Machine-learning estimates, not calculations

| compound | theory | remark | work per unit area to separate the interface into two free surfaces [J/m²] |
|---|---|---|---|
| orthorhombic Ti6Ge5(011)/cubic MgAu(111) | estimated r2SCAN+rVV10 | - | 2.45 |
| I4/mmm Hf3Te2(001) on R-3m NaHF2(01-12) | estimated r2SCAN+rVV10 | this method failed a lab check: work of separation | 0.18 |
| tetragonal Ta5Si3(110)/cubic ScPtSb(110) | estimated r2SCAN+rVV10 | this method failed a lab check: work of separation | 3.02 |
| orthorhombic AuSn4(010)/tetragonal Ba2SnO4(001) | estimated r2SCAN+rVV10 | this method failed a lab check: work of separation | 0.59 |